Q: What does ML-r2SCAN+rVV10 with HSE06 band edges give for the RuAl(110)–BaO-terminated BaZrO3(001) (cubic perovskite structure) interface?
A: The electron injection barrier is 1.66 eV.